At the ML-r2SCAN meta-GGA level, Ba4Sr2In3Ag6Au3 (Cm) shows a luminous transmittance of a 10 nm thick film of 37.2 %.
At the ML-r2SCAN meta-GGA level, Ga5 Ni6 Sc1 (Cmmm) shows a formation enthalpy with spin-orbit coupling of -0.42 eV atom⁻¹.
At the ML-r2SCAN with spin–orbit coupling level, Ca3 F8 Ra1 (P-1) shows a spin splitting ΔEVB of 0.00 meV.
At the ML-r2SCAN+rVV10 with HSE06 band edges level, monoclinic B4C(010) deposited on NbAgN(110) [F-43m] shows a CBO (film relative to the substrate) of 1.71 eV.
According to ML-HSE06 hybrid DFT, a Nb(Hf) center in Hf1 O8 Zr3 (I-42m) (remark: further charges may be stable) has a charge-state transition level (0/+) under the CBM of 1.90 eV.
According to ML-r2SCAN+U, Ba2 Co1 F14 Nb2 Sr1 (C2/c) has an average volume per atom of 14.8 Å³/atom.
According to ML-r2SCAN meta-GGA, B4 Cr1 Mg1 (P6/mmm) has a Debye characteristic temperature of 1033 K.
According to ML-r2SCAN meta-GGA, La2Rh4ZnAs3 (P-4m2) has a resistivity–mean free path product along the worst axis of 36.2 ×10⁻¹⁶ Ω m².